Estimated by a model fitted to DFT

Task: estimate the surrogate HSE result for Ni on Hf's site next to Ta on Hf's site in HfO2 in Pca21.
Answer: binding energy of the complex (positive = bound) for neutral defects 3.45 eV

Q: What does surrogate HSE give for the B_Si–F_i complex in 3C-SiC?
A: The binding energy of the complex (positive = bound) for B_Si^{-1} + F_i^{-1} → (B_Si-F_i)^{-2} is -0.52 eV.